CaLaIn4 (space group No. 51) | ML-r2SCAN meta-GGA | formation energy -0.57 eV per atom
CaTi3Au5 (space group No. 74) | ML-r2SCAN meta-GGA | formation energy -0.54 eV per atom
Ca4Ti3VO12 (space group No. 21) | ML-r2SCAN+U | formation energy -3.32 eV per atom
Y2WPb (space group No. 129) | ML-DFT (PBEsol) | formation energy -0.26 eV per atom
CaPbMgWO6 (space group P21) | ML-r2SCAN+rVV10 | formation energy -2.60 eV per atom
BaCdGeS4 (space group Fdd2) | ML-r2SCAN+rVV10 | formation energy -1.20 eV per atom
BaRuInP (space group No. 160) | ML-r2SCAN+rVV10 | formation energy -0.64 eV per atom
MgTi3Cu4 (space group R-3m) | ML-OFR2 | formation energy -0.09 eV per atom
C28H26N4O10S2 (space group No. 2) | ML-r2SCAN+rVV10 | formation energy -0.26 eV per atom
Gd3Pd (space group No. 63) | ML-r2SCAN meta-GGA | formation energy -0.43 eV per atom
BiP3O6 (space group No. 65) | ML-r2SCAN meta-GGA | formation energy -1.55 eV per atom
Ca4CN (space group No. 74) | ML-DFT (PBEsol) | formation energy -0.38 eV per atom